According to ML-HSE06, the (101) surface plane of Sr2NbO8Se2I (#4) (from the bulk band edges) has an ionisation energy of 7.0 eV.

According to ML-HSE06, the (001) surface plane of zirconium(IV) oxide (ZrO2) (#137) (from the bulk band edges) has an ionisation energy of 9.0 eV.

At the ML-r2SCAN level, the (010) surface plane of YPb2SbO6 (#12) (from the bulk band edges) shows an ionisation energy of 5.5 eV.

At the ML-r2SCAN+rVV10 level, the (110) surface plane of NaH34Pb3C22N11O6 (#15) (from the bulk band edges) shows an ionisation energy of 6.1 eV.

At the ML-HSE06 level, the (11-20) surface of CsYGeBr6 (P312) (from the bulk band edges) shows an ionisation energy of 6.9 eV.

At the ML-r2SCAN level, the (100) surface plane of mercury aluminum selenide HgAl2Se4 (#82) (from the bulk band edges) shows an ionisation energy of 7.0 eV.

At the ML-r2SCAN+rVV10 level, the (010) surface of Sr2B6SO14 (P-1) (from the bulk band edges) shows an ionisation energy of 7.2 eV.

According to ML-HSE06, the (111) surface plane of radium titanium oxide RaTi6O13 (#2) (from the bulk band edges) has an ionisation energy of 7.9 eV.